Task: estimate the ML-r2SCAN+rVV10 with HSE06 band edges result for the S vacancy in TlIn5S7 [C2/c] (remark: further charges may be stable).
Answer: trap level Et − Ev (0/1+) 0.9 eV

Task: estimate the ML-HSE06 result for ScGa(BO3)2 (01-12) [R-3] (from the bulk band edges).
Answer: E_vac − E_VBM 9.5 eV

Task: estimate the ML-r²SCAN result for a dilute Pt dopant in face-centered cubic gold.
Answer: impurity solution energy relative to its pure element 0.0 eV

Q: What does ML-r2SCAN+rVV10 give for monolayer WSe2 on Ru(10-11)?
A: The Wad (unrelaxed) is 1.3 J m⁻².

Task: estimate the ML-r²SCAN result for Zn4Si2O7(OBa)2·Ba2O [Imm2].
Answer: low-frequency dielectric constant 13

Q: What does ML-r2SCAN+rVV10 give for P63/mmc PtSb(10-10) on Pnma Co2Si(101) (remark: this method failed a lab check)?
A: The interfacial work of separation is 2.6 J m⁻².

Task: estimate the ML-r2SCAN+rVV10 result for amorphous Sb0.42Te0.34Se0.17Sn0.07 (remark: a learned potential made the glass).
Answer: elastic modulus 23 GPa

Q: What does ML-r2SCAN+rVV10 give for amorphous Cu53Ba47 oxide (remark: a learned potential made the glass)?
A: The elastic modulus is 45 GPa.

Task: estimate the ML-r²SCAN result for CrTl deposited on Al2O3 (remark: a learned potential made the glass).
Answer: W_sep (unrelaxed) 0.4 J m⁻²

Task: estimate the ML-r²SCAN result for a dilute Ir solute in Al [Fm-3m].
Answer: impurity solution energy relative to its pure element -2.2 eV

Q: What does ML-r2SCAN+U and HSE06 give for UMn2Nb4Ni3O18 [P1]?
A: The low-frequency dielectric constant is 23.

Task: estimate the ML-r²SCAN result for Sr2Bi2Se5 [Pnma].
Answer: r2SCAN high-frequency relative permittivity 9

Task: estimate the ML-r2SCAN+rVV10 with HSE06 band edges result for the CuZn(110)/Li-terminated LiAlO2(101) interface.
Answer: electron injection barrier 2.9 eV

Task: estimate the ML-r²SCAN result for a neutral Ba vacancy in BaSr2ReBN3 [P21/m] (Ba-rich).
Answer: E_form 2.4 eV

Q: What does ML-r2SCAN with HSE06 band edges give for a substitutional Fe impurity at the Zn site in BaZn(BS3)F [P-6] (remark: further charges may be stable)?
A: The trap level Et − Ev (0/1+) is 1.2 eV.

Q: What does ML-r²SCAN give for In dissolved in Ag at 850 K?
A: The segregation free energy at grain boundaries (ΔF_seg) is -0.1 eV.

Q: What does ML-HSE06 give for amorphous S0.71Ge0.23Si0.06 (remark: a learned potential made the glass)?
A: The predicted Eg excluding tail states is 3.2 eV.

Q: What does ML-r²SCAN give for ordered Zr0.5Ti0.5CuIr (1 1 0) [Cmcm]?
A: The work function Φ is 4.1 eV.

Q: What does an ML model of a dielectric-dependent hybrid with spin–orbit coupling give for a CaZr0.75Hf0.25O3/NaNb0.75Sb0.25O3 heterostructure on a (001) SrTiO3 substrate (remark: this method failed a lab check)?
A: The conduction band step from CaZr0.75Hf0.25O3 to NaNb0.75Sb0.25O3 is -2.5 eV.

Q: What does ML-r2SCAN+U give for the neutral O vacancy in CoW3(PO4)6 [R3] (O-rich)?
A: The E_form is 4.1 eV.

Q: What does ML-r²SCAN give for Er8CoGa3 [P63mc] (remark: 4f levels left out)?
A: The predicted electronic band gap is 0.0 eV.

Task: estimate the ML-r²SCAN result for the (11-26) surface of Sr3Cd2P2Se2 [R-3m].
Answer: γ_surf 0.6 J m⁻²

Task: estimate the ML-r²SCAN result for CoIn2GaO6 [Amm2] (remark: without LO-TO splitting).
Answer: highest phonon wavenumber at q = 0 (without LO–TO splitting) 706 cm-1

Q: What does ML-r2SCAN+rVV10 give for CaMg2Sn3Se9 [P4/m]?
A: The CBM effective mass is 0.4 m_0.

Q: What does ML-r²SCAN give for amorphous Zr45Li26Mo29 (remark: a learned potential made the glass; the modulus is about 15% above a fully relaxed glass's)?
A: The elastic modulus is 65 GPa.

Task: estimate the ML-r²SCAN result for Ra2YReO6 [Fm-3m].
Answer: bulk modulus K 150 GPa

Q: What does ML-r²SCAN give for SrScPdF8 [C2/c]?
A: The predicted electronic band gap is 1.3 eV.

Q: What does ML-r2SCAN+U give for Rb4CeTi3Tl8Cl24 [P-1]?
A: The mh is 17 m_0.

Task: estimate the ML-r2SCAN+rVV10 result for single-layer HfSe2 contacted by Re(10-10).
Answer: Wad (unrelaxed) 1.6 J m⁻²

Q: What does ML-r2SCAN with HSE06's shift give for amorphous Al0.41Si0.34Li0.25O1.42 (remark: a learned potential made the glass; this method failed a lab check)?
A: The predicted optical band gap (Tauc) is 6.2 eV.

Task: estimate the ML-r2SCAN+rVV10 result for Ti3Fe2Te3Br2O16 [P-62c].
Answer: bulk modulus K 62 GPa

Task: estimate the ML-r²SCAN result for a (01-12)-oriented surface of barium tungstate (BaWO4) [R-3m].
Answer: E_vac − E_VBM 7.1 eV